Surrogate-model predictions

- bixbyite In2O3, complex of C at a site normally held by In and interstitial H at nearest-neighbour separation: estimated HSE06 (remark: shallow levels aren't counted) transition level below conduction band (+2/+1) 0.1 eV
- sinoite (Si2N2O), Sc on Si's site next to Sn on Si's site: estimated HSE06 (remark: shallow levels aren't counted) E_C − ε(-1/-3) 1.2 eV
- α-quartz GeO2, interstitial Cr paired with a N interstitial: ML-predicted HSE06 (remark: shallow levels aren't counted) ε(0/-1) measured down from the conduction band edge 0.79 eV
- molybdenite (MoS2) (space group P63/mmc), nearest-neighbour configuration of a single Re atom replacing Mo and Ga on the S sublattice: ML-estimated HSE06 (remark: shallow levels aren't counted) ε(+1/0) measured down from the conduction band edge 1.13 eV
- baddeleyite (zirconia), vanadium interstitial defect neighboring Sb at the Zr position: ML-HSE (remark: shallow levels aren't counted) transition level below conduction band (0/-1) 0.9 eV
- hexagonal La2O3, C_O substitutional defect immediately neighbouring the In-on-La substitution: ML-predicted HSE06 (remark: shallow levels aren't counted) E_C − ε(+2/0) 2.14 eV
- zinc-blende InP, complex of Zr at a site normally held by In and a vacancy on the In sublattice at nearest-neighbour separation: ML-HSE06 (remark: shallow levels aren't counted) energy of the -1/-2 transition below the conduction band bottom 0.62 eV
- α-quartz SiO2, P_Si substitution paired with S in place of one O atom: ML-HSE06 (remark: shallow levels aren't counted) energy of the +1/-1 transition below the conduction band bottom 2.23 eV
- HfZrO4 (space group Pc), Cu_Zr substitutional defect directly beside La occupying one Hf site, an ordered alloy: ML-predicted HSE06 (remark: shallow levels aren't counted) E_C − ε(0/-1) 4.54 eV
- 4H-SiC, Cl replacing a Si atom next to a Na atom at an interstitial site: ML-predicted HSE06 (remark: shallow levels aren't counted) +3/+2 thermodynamic level below the CBM 2.55 eV
- rock-salt MgO, substitutional sodium on the magnesium sublattice paired with an extra, interstitial nickel atom: ML-estimated HSE06 (remark: shallow levels aren't counted) distance of the +2/+1 level below the conduction band 5.61 eV
- rutile TiO2 (space group P42/mnm), Cl at an interstitial site as a nearest neighbour of La on the Ti sublattice: surrogate HSE06 (remark: shallow levels aren't counted) E_C − ε(-1/-2) 0.52 eV
- monoclinic HfO2, Ni on Hf's site next to Re on Hf's site: estimated HSE06 (remark: shallow levels aren't counted) +2/+1 level below the conduction band minimum 4.76 eV
- wurtzite BeO (space group P63mc), Fe on Be's site next to Ga on Be's site: ML-HSE06 (remark: shallow levels aren't counted) +2/+1 thermodynamic level below the CBM 6.83 eV
- crystalline InGaZnO4, with Ga and Zn ordered in rows, Hf_In-W_Ga complex: ML-HSE06 (remark: shallow levels aren't counted) energy of the +3/+2 transition below the conduction band bottom 0.68 eV
- monoclinic Ga2O3, Be_i-F_i pair: estimated HSE06 (remark: shallow levels aren't counted) distance of the +2/+1 level below the conduction band 3.87 eV
- wurtzite AlN, substitutional Zn on the Al site and Ga on the N sublattice side by side: ML-HSE06 (remark: shallow levels aren't counted) distance of the -2/-3 level below the conduction band 0.39 eV
- hexagonal GaN, 1NN complex of the P-on-N substitution with an extra Mn atom between lattice sites: ML-HSE06 (remark: shallow levels aren't counted) distance of the +3/+2 level below the conduction band 2.44 eV
- corundum (Al2O3), indium atom occupying an aluminum site beside hafnium substituting for aluminum: ML-HSE06 (remark: shallow levels aren't counted) transition level below conduction band (-1/-3) 0.15 eV
- Cu2O (space group Pn-3m), single Fe atom replacing Cu and a single Mg atom replacing Cu side by side: ML-predicted HSE06 (remark: shallow levels aren't counted) +2/+1 level below the conduction band minimum 1.33 eV
- diamond-cubic Ge, complex of Te replacing a Ge atom and a Li interstitial: ML-estimated HSE06 (remark: shallow levels aren't counted) distance of the +3/+1 level below the conduction band 0.31 eV
- zircon-type ZrSiO4, Se-on-O substitution as a nearest neighbour of one F atom in place of a host O atom: surrogate HSE06 (remark: shallow levels aren't counted) energy of the +3/+2 transition below the conduction band bottom 5.47 eV
- hafnon (HfSiO4), P_Si-Sn_Hf complex: ML-predicted HSE06 (remark: shallow levels aren't counted) transition level below conduction band (-1/-3) 1.14 eV